the Nb3S4(10-10) [P63/m]/CdBr2(0001) [P63mc] [4H polytype] contact, coincidence cell 2 was studied in ML-r2SCAN+rVV10 with HSE06 band edges (remark: this method failed a lab check), where its electron barrier equals 0.08 eV.
Within ML-r2SCAN+rVV10 with HSE06 band edges, Fm-3m Au(111) on Pnma GdScO3(100) (remark: this method failed a lab check; 4f levels left out) is found to have an electron barrier of 3.49 eV.
Within ML-r2SCAN+rVV10 with HSE06 band edges, the Ni3Si(100) [Pm-3m]/CaF2(111) [Fm-3m] contact (remark: this method failed a lab check) is found to have an electron barrier of 3.45 eV.
Within ML-r2SCAN+rVV10 with HSE06 band edges, the Ag3Sn(100) [Pmmn]/ZnSb2O6(100) [P42/mnm] contact (remark: this method failed a lab check) is found to have an electron barrier of -0.27 eV.
Within ML-r2SCAN+rVV10 with HSE06 band edges, the Pt(110) [Fm-3m]/Te(10-10) [P3121] contact, coincidence cell 2 (remark: this method failed a lab check) is found to have an electron barrier of 0.28 eV.
Within ML-r2SCAN+rVV10 with HSE06 band edges, the Cd(10-10) [P63/mmc]/AlGaAs2(001) [P-4m2] [zincblende (100)] contact (remark: this method failed a lab check) is found to have an electron barrier of 1.12 eV.
the Be(0001) [P63/mmc]/Ba4Sb2O(001) [I4/mmm] contact was studied in ML-r2SCAN+rVV10 with HSE06 band edges (remark: this method failed a lab check), where its electron barrier equals 0.57 eV.
Within ML-r2SCAN+rVV10 with HSE06 band edges, the NdS(100) [Fm-3m]/MoSe2(0001) [P63/mmc] contact (remark: this method failed a lab check; 4f levels left out) is found to have an electron barrier of 0.38 eV.
Within ML-r2SCAN+rVV10 with HSE06 band edges, Pnma Fe3C(110) on Pm-3m BaSnO3(100) (remark: this method failed a lab check) is found to have an electron barrier of -0.35 eV.
the Pt(111) [Fm-3m]/CsPbBr3(110) [Pm-3m] contact, coincidence cell 3 was studied in ML-r2SCAN+rVV10 with HSE06 band edges (remark: this method failed a lab check), where its electron barrier equals 0.94 eV.
Within ML-r2SCAN+rVV10 with HSE06 band edges, the MoSi2(001) [I4/mmm]/NaCl(100) [Fm-3m] contact (remark: this method failed a lab check) is found to have an electron barrier of 3.25 eV.
Within ML-r2SCAN+rVV10 with HSE06 band edges, the MoO2(001) [P42/mnm]/Ba2NF(0001) [R-3m] contact (remark: this method failed a lab check) is found to have an electron barrier of 1.37 eV.
Pnma TiSi(001) on P63/mmc KTaO2(0001) was studied in ML-r2SCAN+rVV10 with HSE06 band edges (remark: this method failed a lab check), where its electron barrier equals 1.93 eV.
the Au(111) [Fm-3m]/CaS(100) [Fm-3m] contact was studied in ML-r2SCAN+rVV10 with HSE06 band edges (remark: this method failed a lab check), where its electron barrier equals 1.53 eV.
Within ML-r2SCAN+rVV10 with HSE06 band edges, the LaSn3(100) [Pm-3m]/As2Se3(010) [P21/c] contact (remark: this method failed a lab check) is found to have an electron barrier of 0.91 eV.
the Ru(0001) [P63/mmc]/CuPN2(110) [I-42d] contact was studied in ML-r2SCAN+rVV10 with HSE06 band edges (remark: this method failed a lab check), where its electron barrier equals 1.97 eV.
Within ML-r2SCAN+rVV10 with HSE06 band edges, Im-3m Mo(111) on R-3m GaGeTe(0001) (remark: this method failed a lab check) is found to have an electron barrier of 0.51 eV.
the NbGa3(001) [I4/mmm]/ZnWO4(010) [P2/c] contact was studied in ML-r2SCAN+rVV10 with HSE06 band edges (remark: this method failed a lab check), where its electron barrier equals 0.27 eV.
Within ML-r2SCAN+rVV10 with HSE06 band edges, the Rh(110) [Fm-3m]/KAgO(110) [I4/mmm] contact, coincidence cell 2 (remark: this method failed a lab check) is found to have an electron barrier of 0.67 eV.
the SrPd2(111) [Fd-3m]/BaO2(001) [I4/mmm] contact was studied in ML-r2SCAN+rVV10 with HSE06 band edges (remark: this method failed a lab check), where its electron barrier equals 0.82 eV.
the Ti2GaN(0001) [P63/mmc]/BeSe(110) [F-43m] contact was studied in ML-r2SCAN+rVV10 with HSE06 band edges (remark: this method failed a lab check), where its electron barrier equals 0.87 eV.
the BaAg5(0001) [P6/mmm]/CdF2(110) [Fm-3m] contact was studied in ML-r2SCAN+rVV10 with HSE06 band edges (remark: this method failed a lab check), where its electron barrier equals 0.18 eV.
Within ML-r2SCAN+rVV10 with HSE06 band edges, the NdCd(100) [Pm-3m]/AgAlSe2(101) [I-42d] contact (remark: this method failed a lab check; 4f levels left out) is found to have an electron barrier of 0.35 eV.
Within ML-r2SCAN+rVV10 with HSE06 band edges, the Ni3Ge(111) [Pm-3m]/Bi2Se3O10(11-1) [C2/c] contact (remark: this method failed a lab check) is found to have an electron barrier of 1.53 eV.
Within ML-r2SCAN+rVV10 with HSE06 band edges, the TaB2(10-11) [P6/mmm]/InAs(110) [F-43m] contact (remark: this method failed a lab check) is found to have an electron barrier of -0.52 eV.
the Ta(110) [Im-3m]/MgAl2C2(10-11) [P-3m1] contact was studied in ML-r2SCAN+rVV10 with HSE06 band edges (remark: this method failed a lab check), where its electron barrier equals 1.16 eV.
the LaCu2(0001) [P6/mmm]/InGaAs2(100) [P-4m2] [zincblende (110)] contact was studied in ML-r2SCAN+rVV10 with HSE06 band edges (remark: this method failed a lab check), where its electron barrier equals 0.01 eV.
the TiSb2(110) [I4/mcm]/Na3AgO2(110) [Ibam] contact was studied in ML-r2SCAN+rVV10 with HSE06 band edges (remark: this method failed a lab check), where its electron barrier equals 0.59 eV.
Within ML-r2SCAN+rVV10 with HSE06 band edges, the Mo(111) [Im-3m]/CdSe(10-10) [P63mc] contact (remark: this method failed a lab check) is found to have an electron barrier of -0.10 eV.
the InBi(001) [P4/nmm]/La2Sn2O7(100) [Fd-3m] contact was studied in ML-r2SCAN+rVV10 with HSE06 band edges (remark: this method failed a lab check), where its electron barrier equals 1.35 eV.
the Nb3Te(111) [Pm-3n]/CaSe(100) [Fm-3m] contact, coincidence cell 2 was studied in ML-r2SCAN+rVV10 with HSE06 band edges (remark: this method failed a lab check), where its electron barrier equals 0.47 eV.
the ScSb(100) [Fm-3m]/ScBO3(10-14) [R-3c] contact was studied in ML-r2SCAN+rVV10 with HSE06 band edges (remark: this method failed a lab check), where its electron barrier equals 1.68 eV.